Estimated by a model fitted to DFT

4H-SiC (P63mc), Se on Si's site next to vanadium (V, which isn't a vacancy) on Si's site; ML-estimated HSE06 (remark: shallow levels aren't counted); (3+/2+) triple donor level above the valence band: 0.13 eV